tantalum nickel carbide Ta3NiC (#156)
functional: ML-r2SCAN
formation enthalpy: -0.39 eV atom⁻¹